Q: What does ML-HSE06 + SOC give for the interface of ZnTe with MgS0.4375Te0.5625 (substrate: InP(001)) (remark: this method failed a lab check)?
A: The electron barrier from the first layer into the second is -0.2 eV.

Task: estimate the ML-HSE06 + SOC result for the interface of Zn0.25Mg0.75Se with Si0.40625Ge0.59375 (substrate: InP(001)) (remark: this method failed a lab check).
Answer: electron barrier from the first layer into the second -0.6 eV

Q: What does ML-HSE06 + SOC give for the interface of In0.3125Ga0.6875As0.75Sb0.25 with In0.625Al0.375P (substrate: ZnTe(001)) (remark: this method failed a lab check)?
A: The electron barrier from the first layer into the second is 0.7 eV.

Task: estimate the ML-HSE06 + SOC result for In0.0625Al0.0625Ga0.875As/AlP on InP(001) (remark: this method failed a lab check).
Answer: electron barrier from the first layer into the second 0.0 eV

Q: What does ML-HSE06 + SOC give for the interface of In0.1875Ga0.8125As0.1875Sb0.8125 with Al0.4375Ga0.5625Sb (substrate: GaSb(001)) (remark: this method failed a lab check)?
A: The electron barrier from the first layer into the second is 0.7 eV.

Task: estimate the ML-HSE06 + SOC result for the interface of Zn0.5625Cd0.4375S with MgS0.25Se0.75 (substrate: ZnSe(001)) (remark: this method failed a lab check).
Answer: electron barrier from the first layer into the second 0.8 eV

Task: estimate the ML-HSE06 + SOC result for the interface of In0.0625Al0.9375Sb with GaSb (substrate: GaAs(001)) (remark: this method failed a lab check).
Answer: electron barrier from the first layer into the second 0.3 eV

Q: What does ML-HSE06 + SOC give for the interface of In0.625Ga0.375As with InAs0.9375P0.0625 (substrate: InP(001)) (remark: this method failed a lab check)?
A: The electron barrier from the first layer into the second is -0.1 eV.